CoSi2(111)/Cu2HgSiSe4(010) interface / ML-r²SCAN+rVV10 (remark: this method failed a lab check) / work of separation W_sep 0.88 J/m2
BaO(100)/triclinic HfZrO4(001) [baddeleyite (001)] interface / ML-r²SCAN+rVV10 (remark: this method failed a lab check) / work of separation W_sep 1.56 J/m2
NaBr(110)/BaMgF4(010) interface / ML-r²SCAN+rVV10 (remark: this method failed a lab check) / work of separation W_sep 0.45 J/m2
PdHg(101)/ZnSe(110) interface / ML-r²SCAN+rVV10 (remark: this method failed a lab check) / work of separation W_sep 0.74 J/m2
Pm-3m CoAl(110) on P4/nmm AgLaOS(102) / ML-r²SCAN+rVV10 (remark: this method failed a lab check) / work of separation W_sep 1.61 J/m2
Pm-3m LiTl(100) on I41/a HfGeO4(001) / ML-r²SCAN+rVV10 (remark: this method failed a lab check) / work of separation W_sep 1.24 J/m2
Fm-3m Ni(100) on Pmc21 ScAlN2(110) [wurtzite (10-10)], fit 3 / ML-r²SCAN+rVV10 (remark: this method failed a lab check) / work of separation W_sep 2.64 J/m2
SrO(100)/HfSe3(001) interface / ML-r²SCAN+rVV10 (remark: this method failed a lab check) / work of separation W_sep 0.41 J/m2
InTe(100)/Cu3NbSe4(100) interface / ML-r²SCAN+rVV10 (remark: this method failed a lab check) / work of separation W_sep 0.66 J/m2
WB(001)/BaMg2P2(0001) interface / ML-r²SCAN+rVV10 (remark: this method failed a lab check) / work of separation W_sep 1.49 J/m2
Ca3GeO(121)/rhombohedral Al2O3(01-12) interface / ML-r²SCAN+rVV10 (remark: this method failed a lab check) / work of separation W_sep 1.20 J/m2
RbGeI3(110)/Sb2Se3(101) interface / ML-r²SCAN+rVV10 (remark: this method failed a lab check) / work of separation W_sep 0.19 J/m2
CrN(100)/ZnSnAs2(100) interface / ML-r²SCAN+rVV10 (remark: this method failed a lab check) / work of separation W_sep 0.92 J/m2
tetragonal MoO2(001)/Y3TaO7(010) interface / ML-r²SCAN+rVV10 (remark: this method failed a lab check) / work of separation W_sep 1.63 J/m2
Al(110)/BaO2(110) interface, coincidence cell 2 / ML-r²SCAN+rVV10 (remark: this method failed a lab check) / work of separation W_sep 3.17 J/m2
hexagonal ZnS(10-10) [4H polytype]/Rb2S(110) interface / ML-r²SCAN+rVV10 (remark: this method failed a lab check) / work of separation W_sep 0.72 J/m2
Pmc21 ScAlN2(110) [wurtzite (10-10)] on P21/c Pt5Se4(001) / ML-r²SCAN+rVV10 (remark: this method failed a lab check) / work of separation W_sep 1.33 J/m2
P6/mmm NbAu2(11-20) on Pa-3 PtP2(110), fit 2 / ML-r²SCAN+rVV10 (remark: this method failed a lab check) / work of separation W_sep 2.97 J/m2
PbTe(100)/KAgO(211) interface / ML-r²SCAN+rVV10 (remark: this method failed a lab check) / work of separation W_sep 0.48 J/m2
YMg(111)/MoP(10-11) interface / ML-r²SCAN+rVV10 (remark: this method failed a lab check) / work of separation W_sep 3.26 J/m2
Sb2Te(0001)/Fe3Al(100) interface / ML-r²SCAN+rVV10 (remark: this method failed a lab check) / work of separation W_sep 2.14 J/m2
Pna21 BeSiN2(120) on R3m InSe(0001) / ML-r²SCAN+rVV10 (remark: this method failed a lab check) / work of separation W_sep 0.37 J/m2
CaAl4O7(110)/Zn2PN3(100) interface / ML-r²SCAN+rVV10 (remark: this method failed a lab check) / work of separation W_sep 1.92 J/m2
Ni2In3(0001)/BaAl2O4(0001) interface / ML-r²SCAN+rVV10 (remark: this method failed a lab check) / work of separation W_sep 1.21 J/m2